These calculated values have been blurred a little, so none is exact.

The E_bind (> 0 is attractive) for (v(O)-H(i))[0] from v(O)[+] + H(i)[−] for a vacancy of O next to interstitial H in monoclinic ZrO2 (P21/c) (remark: the atom fills the vacancy), according to approximate DFT (r2SCAN), is 1.99 eV.
Approximate hybrid DFT (HSE06) predicts the E_bind (> 0 is attractive) for neutral pair from neutral constituents for substitutional Mg on the Ga site paired with a missing Ga atom in alpha-GaN (remark: the host may rearrange around Mg_Ga–v_Ga(0); Mg_Ga–v_Ga can rearrange into a lower defect) to be about 0.8 eV.
Entry for a vertical arsenene/InSe heterostructure of monolayers: approximate r2SCAN+rVV10 with HSE06 band edges conduction band offset E_c(arsenene) − E_c(InSe) = about 0.4 eV.
Q: What is the approximate hybrid DFT (HSE06) E_bind (> 0 is attractive) for Fermi energy at mid-gap for Bi on a lattice site paired with In on a lattice site in diamond cubic Si? A: 0.41 eV.
The (+/0) level relative to the valence band maximum for Si on Al's site next to interstitial N in wurtzite AlN (P63mc), according to approximate hybrid DFT (HSE06), is about 2.0 eV.
Here the (0/−) level relative to the valence band maximum for substitutional Si on the Hf site paired with substitutional W on the Hf site in monoclinic HfO2 (P21/c) is given by approximate PBE0 as 5.5 eV.
Based on approximate DFT (r2SCAN), the interfacial segregation energy relative to bulk AlAs for the AlAs/GaAs(001) heterostructure with an interfacial As atom replaced by Sb (1.56 x 10^14 cm^-2) is estimated at -0.3 eV.
[approximate hybrid DFT (HSE06)] The (2+/+) level's depth below the conduction band minimum for substitutional Y on the Hf site paired with substitutional Y on the Hf site in polar orthorhombic HfO2 (Pca21) (remark: the host may rearrange around Y_Hf–Y_Hf(+2); the host may rearrange around Y_Hf–Y_Hf(+1)) is about 5.8 eV.
In the case of the Mn–vacancy pair moving on the Ni sublattice in fcc Ni (Fm-3m), the Q_d from approximate DFT (r2SCAN) is about 2.36 eV.
Within approximate DFT (r2SCAN), the interfacial segregation energy relative to bulk GaAs for Al- or Ga-site In at the AlAs-on-GaAs(001) interface (0.78 x 10^14 cm^-2) comes to about -0.06 eV.
Based on approximate hybrid DFT (HSE06), the E_bind (> 0 is attractive) for neutral pair from neutral constituents for K on Sn's site next to Y on Sn's site in alpha-SnO (P4/nmm) is estimated at 0.85 eV.
Approximate DFT (r2SCAN) | the In0.5Al0.5As/In0.5Ga0.5As(001) heterostructure with an interfacial As atom replaced by N (1.44 x 10^14 cm^-2) | interfacial segregation energy relative to bulk In0.5Al0.5As | about 0.0 eV
The approximate r2SCAN+rVV10 number for the ideal work of separation of a Pmmn RuB2(001)/I4/mcm Mo5Ge3(110) stack is about 4.62 J/m².
For the three-dimensional diffusion barrier (upper limit) for Zr migration by the interstitial mechanism in Ga2O3 (C2/m, β-phase, charge +4) (remark: In r2SCAN a form with the displaced host atom further from the guest, or the host further rearranged, lies up to 0.2 eV below the lowest compact form), the approximate DFT (r2SCAN) value is 2.92 eV.
Here the E_bind (> 0 is attractive) for (F(O)-Ti(Hf))[0] from F(O)[+] + Ti(Hf)[−] for F on O's site next to Ti on Hf's site in HfSiO4 (I41/amd) is given by approximate PBE0 as about 1.49 eV.
